Surrogate-model predictions

crystal	method	remark	work of separation [J/m2]
P4<sub>2</sub>/mnm IrO<sub>2</sub>(101) with a P4<sub>2</sub>/mnm RuO<sub>2</sub>(100) overlayer	ML-predicted r2SCAN+rVV10	-	3.1
P4<sub>2</sub>/mnm IrO<sub>2</sub>(110) with a Fm-3m HfC(100) overlayer	ML-predicted r2SCAN+rVV10	-	2.6
P6<sub>3</sub>/mmc Ru(10-11) with a P6<sub>3</sub>/mmc ScTe(10-11) overlayer	ML-predicted r2SCAN+rVV10	-	3.6
I-42d CdSnAs<sub>2</sub>(100) with an I-42d ZnSnSb<sub>2</sub>(100) overlayer	ML-predicted r2SCAN+rVV10	-	1.4
F-43m GaSb(100) with a P2<sub>1</sub>3 CoSi(100) overlayer	ML-predicted r2SCAN+rVV10	this method failed a lab check: work of separation	1.9
I4/mmm TaNi2(112) on I4/mmm MoSi2(001)	ML-predicted r2SCAN+rVV10	-	5
I4/mcm Fe<sub>2</sub>B(001) with a Pnma Co<sub>2</sub>Si(100) overlayer	ML-predicted r2SCAN+rVV10	-	4.9
Pm-3m NbRh<sub>3</sub>(110) with a Pm-3m AuZn(111) overlayer	ML-predicted r2SCAN+rVV10	-	3.9